Surrogate-model predictions for possibly hypothetical materials (not simulated directly)

We ran ML-r2SCAN meta-GGA on LaAs3P5Cl6 (Pca21) and found that its formation energy is -0.94 eV/atom.

We ran ML-r²SCAN with HSE06 band edges on GaN(000-1) with a Ca5Au2 overlayer (remark: this method failed a lab check) and found that its Φ_Bn is 0.92 eV.